Machine-learning estimates, not calculations

Compound; Symmetry; Case; Method; Remark; Result
monoclinic HfO2; P21/c; Sc on Hf's site next to interstitial N; estimated HSE06; -; binding energy (positive if they attract) (Sc_Hf(-1) + N_i(+2) → Sc_Hf–N_i(+1)) 0.93 eV
3C-silicon carbide; F-43m; vanadium-on-C substitution neighboring a Ge-on-Si substitution; ML-predicted HSE06; -; binding energy (positive if they attract) (Ge_Si(0) + vanadium_C(0) → Ge_Si–vanadium_C(0)) 0.14 eV
hexagonal gallium nitride; -; Li in an interstitial position neighboring a Na-on-Ga substitution; ML-predicted HSE06; shallow levels aren't counted; transition level above valence band (0/-1) 0.62 eV
theta-alumina; -; vanadium in an interstitial position neighboring a N-on-O substitution; surrogate HSE06; shallow levels aren't counted; transition level above valence band (+1/0) 4.32 eV
zirconia; P21/c; interstitial C diffusion, monoclinic, charge state 0; estimated r2SCAN; -; migration barrier 2 eV